Machine-learning estimates, not calculations

rhombohedral RbTmS2 (10-14)/trigonal GaPO4 (10-10) junction / ML-predicted r2SCAN+rVV10 / work of separation 0.59 J/m²
bcc Cs (100)/β-PbF2 (110) junction / ML-predicted r2SCAN+rVV10 (remark: this method failed a lab check: work of separation) / work of separation 0.4 J/m²
Cu (111) bonded to fluorite-type CdF2 (111) / ML-predicted r2SCAN+rVV10 (remark: this method failed a lab check: a work of adhesion's change between two substrates) / work of separation 0.76 J/m²
tetragonal MoSi2 (110)/orthorhombic MgB4 (001) junction / ML-predicted r2SCAN+rVV10 (remark: this method failed a lab check: work of separation) / work of separation 2.92 J/m²
orthorhombic Pd2B (110)/anti-ThCr2Si2-type La2BiO2 (101) junction / ML-predicted r2SCAN+rVV10 / work of separation 1.66 J/m²
cubic Nb3Ge (100)/rhombohedral NaYS2 (10-14) junction / ML-predicted r2SCAN+rVV10 (remark: this method failed a lab check: work of separation) / work of separation 1.18 J/m²
Pt3Sn (111) bonded to fluorite-type ThO2 (110) / ML-predicted r2SCAN+rVV10 (remark: this method failed a lab check: a work of adhesion's change between two substrates) / work of separation 1.13 J/m²
cubic TbHg (100)/α-ZnAl2S4 (100) junction / ML-predicted r2SCAN+rVV10 (remark: this method failed a lab check: work of separation) / work of separation 3 J/m²
hexagonal Pt2Si3 (0001)/hexagonal SrPd5 (11-21) junction / ML-predicted r2SCAN+rVV10 / work of separation 3.4 J/m²
hexagonal Ru (0001)/tetragonal CdAs2 (110) junction / ML-predicted r2SCAN+rVV10 (remark: this method failed a lab check: work of separation) / work of separation 2.83 J/m²
rock-salt ThP (100)/trigonal Ac2O3 (0001) junction / ML-predicted r2SCAN+rVV10 (remark: this method failed a lab check: work of separation) / work of separation 1.04 J/m²
monoclinic Hf2Te (001)/orthorhombic Ru2Si (010) junction / ML-predicted r2SCAN+rVV10 / work of separation 2.3 J/m²
orthorhombic W2C (111)/tetragonal InBi (001) junction / ML-predicted r2SCAN+rVV10 / work of separation 2.31 J/m²
cubic YSe (100)/cubic SrF2 (111) junction / ML-predicted r2SCAN+rVV10 (remark: this method failed a lab check: work of separation) / work of separation 0.62 J/m²
cubic HfW2 (110)/B2 TiTc (110) junction / ML-predicted r2SCAN+rVV10 / work of separation 5.28 J/m²
α-Ta (110)/monoclinic HfTe3 (001) junction / ML-predicted r2SCAN+rVV10 / work of separation 2.11 J/m²
body-centered tetragonal In (110)/tetragonal Zr5Te4 (110) junction / ML-predicted r2SCAN+rVV10 / work of separation 0.97 J/m²
V(110) on N-ended Ti3AlN(001) (antiperovskite structure) / ML-predicted r2SCAN+rVV10 (remark: this method has passed no lab check, and failed one on pairs that react) / work of separation 3.98 J/m²
Zn (0001) bonded to BN (0001) (layered boron nitride type) / ML-predicted r2SCAN+rVV10 (remark: this method failed its lab check) / work of separation 0.3 J/m²
trigonal Ni2In3 (10-10)/cubic YPt3 (111) junction / ML-predicted r2SCAN+rVV10 / work of separation 2.77 J/m²
Fm-3m Au(111) on Cmc21 K2S3(100) / ML-predicted r2SCAN+rVV10 (remark: this method failed a lab check: work of separation) / work of separation 0.68 J/m²
CoAl (110) bonded to rhenium diboride-type ReB2 (11−20) / ML-predicted r2SCAN+rVV10 (remark: this method has passed no lab check, and failed one on pairs that react) / work of separation 4.49 J/m²
P63/mmc Os(10-11) on P6/mmm HfB2(11-20) / ML-predicted r2SCAN+rVV10 / work of separation 4.96 J/m²
Ce(001) on Mo-ended SrMoO3(001) (cubic perovskite structure) / ML-predicted r2SCAN+rVV10 (remark: this method has passed no lab check, and failed one on pairs that react) / work of separation 2.86 J/m²